# Properties predicted by machine learning for real and hypothetical materials (not first-principles results)

Pbcn MgTe2O5(001) on Pnma GeSe(100), fit 2
functional: ML-r2SCAN+rVV10 with HSE06 band edges
hole barrier from the film into the substrate: -0.46 eV

AlAsO4 (0001)/HfS2 (0001) junction
functional: ML-r2SCAN+rVV10 with HSE06 band edges
hole barrier from the film into the substrate: -1.79 eV